Si₀.₈Al₀.₂O₁.₉/4H-SiC insulator-semiconductor interface
functional: ML-r²SCAN with hybrid band edges
remark: a learned potential made the glass; this method failed a lab check
conduction band offset (barrier for electrons): 2.6 eV

GaSiAsO₅ in P1, (11̄0) surface plane, from the bulk band edges
functional: ML-DFT-HSE06
valence band maximum below the vacuum level: 8.1 eV

Cs₂NaAmBr₆ in Fm3̄m
functional: ML-r²SCAN+rVV10
effective hole mass: 5 m0

ordered FrBr₀.₈Cl₀.₂ in P6̄
functional: ML-r²SCAN+rVV10
effective hole mass: 5 m0

Li2YSi2 in I4/mmm
functional: ML-r²SCAN+rVV10
estimated band gap: 0.0 eV

Al₂Si₂S₇ in P2₁/c
functional: ML-DFT-r2SCAN
optical dielectric constant: 4.7

TaC(100)/1L-PtSe₂ contact
functional: ML-r²SCAN+rVV10
unrelaxed work of adhesion: 1.1 J/m^2

K₄Ba₆Nb₁₀O₃₃ in Pmm2
functional: ML-DFT-r2SCAN
isotropic average of the lattice thermal conductivity tensor at room temperature without isotopic disorder (phonon Boltzmann equation, r2SCAN meta-GGA): 2.6 W/(m K)